Surrogate-model predictions

ML-estimated HSE06 hybrid DFT predicts that Si incorporated on the Ga sublattice neighboring I incorporated on the N sublattice (SiGa–IN) in Ga1 N1 (remark: shallow levels aren't counted) has a (3+/+) CTL above the VBM of 2.22 eV.

surrogate HSE06 hybrid DFT predicts that Zn incorporated on the Hf sublattice neighboring Si incorporated on the Hf sublattice (ZnHf–SiHf) in ordered Hf0.5Zr0.5O2 in Pc (ordered alloy structure) (remark: shallow levels aren't counted) has a (-/2-) CTL above the VBM of 1.37 eV.

ML-predicted HSE06 hybrid DFT predicts that the O vacancy neighboring Ag incorporated on the Zn sublattice (VO–AgZn) in O1 Zn1 (remark: shallow levels aren't counted) has a (+/-) CTL above the VBM of 2.01 eV.

ML-estimated HSE06 hybrid DFT gives Ta incorporated on the Hf sublattice neighboring In incorporated on the Hf sublattice (TaHf–InHf) in polar orthorhombic HfO2 in Pca21 (remark: shallow levels aren't counted) a (-/2-) CTL above the VBM of 5.34 eV.

ML-predicted HSE06 hybrid DFT predicts that interstitial Na neighboring Ca incorporated on the Sn sublattice (Na(i)–Ca(Sn)) in cassiterite (SnO2) (remark: shallow levels aren't counted) has a (0/-) CTL above the VBM of 0.8 eV.

ML-predicted HSE06 hybrid DFT predicts that interstitial H neighboring Lu incorporated on the Al sublattice (H(i)–Lu(Al)) in Al1 N1 (remark: shallow levels aren't counted) has a (+/-) CTL above the VBM of 3.3 eV.

ML-estimated HSE06 hybrid DFT gives Be on In's site next to Mg on In's site in bixbyite In2O3 in Ia-3 (remark: shallow levels aren't counted) a (0/-) CTL above the VBM of 1.49 eV.

ML-HSE06 hybrid DFT predicts that interstitial O neighboring interstitial Cr (O(i)–Cr(i)) in low quartz (SiO2) (remark: shallow levels aren't counted) has a (0/-) CTL above the VBM of 4.66 eV.

surrogate HSE06 hybrid DFT gives interstitial Mn neighboring In incorporated on the Si sublattice (Mn(i)–In(Si)) in β-Si3N4 (remark: shallow levels aren't counted) a (0/-) CTL above the VBM of 3.75 eV.

ML-HSE06 hybrid DFT gives Al on Ga's site next to Cd on Ga's site in beta-Ga2O3 in C2/m (remark: shallow levels aren't counted) a (+/0) CTL above the VBM of 0.58 eV.

ML-HSE06 hybrid DFT predicts that Zr incorporated on the B sublattice neighboring F incorporated on the N sublattice (ZrB–FN) in h-BN (remark: shallow levels aren't counted) has a (+/-) CTL above the VBM of 3.7 eV.

estimated HSE06 hybrid DFT gives Si on O's site next to interstitial H in α-Al2O3 in R-3c (remark: shallow levels aren't counted) a (5+/3+) CTL above the VBM of 1.87 eV.

ML-estimated HSE06 hybrid DFT predicts that As on Mg's site next to Te on O's site in MgO in Fm-3m (remark: shallow levels aren't counted) has a (2+/+) CTL above the VBM of 2.52 eV.

surrogate HSE06 hybrid DFT predicts that interstitial Cu neighboring Ge incorporated on the La sublattice (Cu(i)–Ge(La)) in A-La2O3 (remark: shallow levels aren't counted) has a (3+/2+) CTL above the VBM of 1.87 eV.

surrogate HSE06 hybrid DFT predicts that substitutional Pt neighboring substitutional I (PtSi–ISi) in Si (remark: shallow levels aren't counted) has a (0/-) CTL above the VBM of 1.03 eV.

ML-HSE06 hybrid DFT gives a defect pair of an In substitutional on B and a Br substitutional on As in zinc blende BAs (remark: shallow levels aren't counted) a (+/0) CTL above the VBM of 1.2 eV.

ML-HSE06 hybrid DFT gives vanadium incorporated on the Si sublattice neighboring vanadium incorporated on the Si sublattice in 4H-SiC (remark: shallow levels aren't counted) a (0/-) CTL above the VBM of 2.03 eV.

surrogate HSE06 hybrid DFT predicts that the Ge vacancy neighboring Ti incorporated on the Ge sublattice (VGe–TiGe) in α-quartz GeO2 (remark: shallow levels aren't counted) has a (2-/4-) CTL above the VBM of 4.72 eV.

ML-estimated HSE06 hybrid DFT predicts that Ti incorporated on the Si sublattice neighboring F incorporated on the N sublattice (TiSi–FN) in sinoite (Si2N2O) (remark: shallow levels aren't counted) has a (2-/3-) CTL above the VBM of 6.12 eV.

surrogate HSE06 hybrid DFT gives interstitial vanadium neighboring Hf incorporated on the Zr sublattice in m-ZrO2 (remark: shallow levels aren't counted) a (+/0) CTL above the VBM of 4.03 eV.

estimated HSE06 hybrid DFT gives I incorporated on the S sublattice neighboring Al incorporated on the W sublattice (IS–AlW) in 2H-WS2 (remark: shallow levels aren't counted) a (0/-) CTL above the VBM of 0.09 eV.

estimated HSE06 hybrid DFT gives a defect pair of Na on a lattice site and Mn on a lattice site in cubic diamond (C) (remark: shallow levels aren't counted) a (-/2-) CTL above the VBM of 4.18 eV.

ML-predicted HSE06 hybrid DFT gives interstitial O neighboring Mg incorporated on the Mo sublattice (O(i)–Mg(Mo)) in 2H-MoS2 in P63/mmc (remark: shallow levels aren't counted) a (-/2-) CTL above the VBM of 0.78 eV.

ML-estimated HSE06 hybrid DFT gives Re incorporated on the Ca sublattice neighboring Ba incorporated on the Ca sublattice (ReCa–BaCa) in alpha-CaF2 (remark: shallow levels aren't counted) a (+/0) CTL above the VBM of 6.59 eV.

ML-predicted HSE06 hybrid DFT predicts that Sn incorporated on the Ti sublattice neighboring Cl incorporated on the O sublattice (SnTi–ClO) in anatase TiO2 (remark: shallow levels aren't counted) has a (7+/3+) CTL above the VBM of 0.76 eV.

ML-estimated HSE06 hybrid DFT gives the O vacancy neighboring N incorporated on the O sublattice (VO–NO) in cubic CeO2 (remark: shallow levels aren't counted) a (+/0) CTL above the VBM of 3.05 eV.

ML-estimated HSE06 hybrid DFT predicts that Mn incorporated on the Sc sublattice neighboring Li incorporated on the Sc sublattice (MnSc–LiSc) in cubic Sc2O3 in Ia-3 (remark: shallow levels aren't counted) has a (3-/4-) CTL above the VBM of 5.22 eV.

ML-estimated HSE06 hybrid DFT gives Sn incorporated on the Ga sublattice neighboring Sn incorporated on the Ga sublattice (SnGa–SnGa) in Ga1 P1 (remark: shallow levels aren't counted) a (2+/+) CTL above the VBM of 2.23 eV.

ML-estimated HSE06 hybrid DFT predicts that Sr incorporated on the Ga sublattice neighboring Sn incorporated on the Ga sublattice (SrGa–SnGa) in Ga1 In1 O4 Zn1 in P2/m (ordered alloy structure) (remark: shallow levels aren't counted) has a (2+/+) CTL above the VBM of 0.14 eV.